A fitted model's guesses for real and hypothetical materials (not simulated directly)

BaSb2Se4 (P21/c), (101) surface
functional: ML-r²SCAN
E_surf: 0.25 J m-2

Nb4Co5Re3Si9Bi5P9 (P-1), Cr on Nb's site
functional: an ML model of the study of a defect (r2SCAN, against HSE06's band edges)
remark: further charges may be stable
energy of formation of the defect with the Fermi energy at the gap centre, in the growth limit that favours it: 0.75 eV